TaRu2As (Pnma) | ML-r2SCAN | elastic constant C66: 114 GPa
Zr6NiCu (I4/mmm) | ML-r2SCAN | elastic constant C66: 44 GPa
Sc2SbSe (P4/mmm) | ML-r²SCAN+rVV10 | elastic constant C66: 70 GPa
Ca2CuSn (P4/mmm) | ML-r2SCAN | elastic constant C66: 30 GPa
Rh3As2 (Cmcm) | ML-r2SCAN | elastic constant C66: 69 GPa
PdCu5Al6 (Cmmm) | ML-r2SCAN | elastic constant C66: 42 GPa
Y5Sc3Ti3Ge7 (Pm) | ML-r2SCAN | elastic constant C66: 82 GPa
BaGa2PtO5 (P4/mbm) | ML-r2SCAN | elastic constant C66: 57 GPa
BaGaAlTe3S (P1) | ML-r²SCAN+rVV10 | elastic constant C66: 15 GPa
C4H6ClN3Sr (P-1) | ML-r²SCAN+rVV10 | elastic constant C66: 9 GPa
Mn10Zn12Co9Ir5 (Pnna) | ML-r2SCAN | elastic constant C66: 96 GPa
Rh5AuZn6 (Cmmm) | ML-r2SCAN | elastic constant C66: 52 GPa
Ca2LaZn2As4 (C2/m) | ML-r²SCAN+rVV10 | elastic constant C66: 30 GPa
Sc2MoRu3 (Cmmm) | ML-r2SCAN | elastic constant C66: 79 GPa
Sc6AlIr (P4/mmm) | ML-r2SCAN | elastic constant C66: 44 GPa
LaIrRhSi3 (I4/mmm) | ML-r2SCAN | elastic constant C66: 91 GPa
SrMn3Ge (P4/nmm) | ML-r2SCAN | elastic constant C66: 39 GPa
Mg2ZnSi (P4/mmm) | ML-r2SCAN | elastic constant C66: 36 GPa
Ru3Sb (Pmmn) | ML-r2SCAN | elastic constant C66: 87 GPa
Y4HfZn4NiSn8 (I4/mmm) | ML-r2SCAN | elastic constant C66: 48 GPa
SrY2Mg9 (P4/mmm) | ML-r2SCAN | elastic constant C66: 36 GPa
Sc2Ni2Si (C2/c) | ML-r2SCAN | elastic constant C66: 51 GPa
RbAu2In5 (Immm) | ML-r2SCAN | elastic constant C66: 24 GPa
Y8Al8In12Ag3 (I4/mmm) | ML-r2SCAN | elastic constant C66: 46 GPa